A fitted model's guesses (not simulated directly)

Al1 Ca2 Mn1 S5 (space group Cmc21, no. 36); ML-r²SCAN (remark: without LO-TO splitting); top optical phonon: 501 cm⁻¹
Ba3 Mn1 O18 V2 W3 (space group P21/c, no. 14); ML-r²SCAN+U (remark: without LO-TO splitting); top optical phonon: 975 cm⁻¹